Q: What does ML-r2SCAN+rVV10 with HSE06 band edges give for the cubic PrH2 (111)/tetragonal Mg2NF (001) contact (remark: this method failed a lab check; 4f levels left out)?
A: The n-type Schottky barrier height is 1.10 eV.

Task: estimate the ML-r2SCAN+rVV10 with HSE06 band edges result for the cubic VH2 (111)/cubic InSb (110) contact (remark: this method failed a lab check).
Answer: n-type Schottky barrier height -0.29 eV

Task: estimate the ML-r2SCAN+rVV10 with HSE06 band edges result for the monoclinic TiO (001)/orthorhombic Rh2O3 (100) contact (remark: this method failed a lab check).
Answer: n-type Schottky barrier height 0.95 eV

Task: estimate the ML-r2SCAN+rVV10 with HSE06 band edges result for the orthorhombic Cu3Sn (021)/rhombohedral Sb2Te3 (0001) contact (remark: this method failed a lab check).
Answer: n-type Schottky barrier height -0.19 eV

Task: estimate the ML-r2SCAN+rVV10 with HSE06 band edges result for the cubic NbIr3 (100)/tetragonal CoF2 (100) contact (remark: this method failed a lab check).
Answer: n-type Schottky barrier height 2.92 eV

Task: estimate the ML-r2SCAN+rVV10 with HSE06 band edges result for the trigonal PtSe2 (0001)/orthorhombic LaLuO3 (001) contact (remark: this method failed a lab check).
Answer: n-type Schottky barrier height 4.81 eV

Q: What does ML-r2SCAN+rVV10 with HSE06 band edges give for the tetragonal MnPt (001)/hexagonal Li3As (10-11) contact (remark: this method failed a lab check)?
A: The n-type Schottky barrier height is 0.04 eV.

Q: What does ML-r2SCAN+rVV10 with HSE06 band edges give for the hexagonal Ti (10-11)/cubic MgSc2S4 (110) contact (remark: this method failed a lab check)?
A: The n-type Schottky barrier height is 0.14 eV.